Approximate values from a learned model for real and hypothetical materials:

When Pb2HgSeO6 (space group P-1, No. 2) is calculated with ML-r2SCAN+rVV10 (remark: without LO-TO splitting), the highest optical phonon frequency at Γ is 806 1/cm. When CaGdGaHfO6 (space group Pc) is calculated with ML-DFT (r2SCAN) (remark: without LO-TO splitting), the highest optical phonon frequency at Γ is 724 1/cm. We ran ML-PBEsol+U on Ac2Ti2Al2ReO12 (space group I4/m) (remark: without LO-TO splitting) and found that its highest optical phonon frequency at Γ is 813 1/cm. When ZnNbS2 (space group P63/mmc, No. 194) is calculated with ML-DFT (r2SCAN) (remark: without LO-TO splitting), the highest optical phonon frequency at Γ is 399 1/cm. When C12H16CoN6O2S2 (space group P-1, No. 2) is calculated with ML-r2SCAN+rVV10 (remark: without LO-TO splitting), the highest optical phonon frequency at Γ is 3449 1/cm. We ran ML-r2SCAN+rVV10 on NiHf3Se6 (space group P63cm, No. 185) (remark: without LO-TO splitting) and found that its highest optical phonon frequency at Γ is 254 1/cm. When Na2AgAsS4 (space group I4mm, No. 107) is calculated with ML-r2SCAN+rVV10 (remark: without LO-TO splitting), the highest optical phonon frequency at Γ is 415 1/cm. We ran ML-r2SCAN+rVV10 on MgSnAsP (space group I212121, No. 24) (remark: without LO-TO splitting) and found that its highest optical phonon frequency at Γ is 344 1/cm.